## trigonal NiVCl₆ (space group P3̄1m)
ML-r2SCAN+U+rVV10 results
hole effective mass mh* in the (001) plane: 5.1 m_0